ML-r2SCAN+rVV10 predicts that glassy In27.6Sn5.8Zn2.7Si2.7O61.2 (remark: a learned potential made the glass) has a mass density (ρ) of 6.49 g/cm³.
ML-r2SCAN meta-GGA predicts that thulium vanadate (TmVO4) [Cmmm, #65] has a bulk modulus of 194 GPa.
ML-r2SCAN meta-GGA gives a film of Ru3Ir on a-HfSiO4 (remark: a learned potential made the glass; this method failed a lab check) a Φ_m,eff of 4.69 eV.
ML-r2SCAN+rVV10 predicts that orthorhombic CaTi2O4(001)/hexagonal Ta2AlC(0001), lattice match 2 (remark: this method failed a lab check) has an ideal work of separation of 2.79 J m-2.
ML-r2SCAN meta-GGA gives amorphous Al60Sc30Ti6Si4 oxide (remark: a learned potential made the glass) an estimated bandgap with tail states of 3.45 eV.
ML-r2SCAN+rVV10 predicts that Te2AsIrS2 [Pc, #7] has an isotopically pure average lattice thermal conductivity at 300 K (r2SCAN, BTE) of 8.8 W/(m·K).
ML-r2SCAN+rVV10 gives glassy bismuth-tin-phosphorus-selenium (30 at.% Bi, 6 at.% Sn, 43 at.% P and 21 at.% Se) (remark: a learned potential made the glass) a formation energy of -0.03 eV atom⁻¹.
ML-r2SCAN with HSE06 band edges predicts that the 6H-SiC(000-1)–ScSn2 interface (remark: this method failed a lab check) has an E_c − E_F at the interface of 1.22 eV.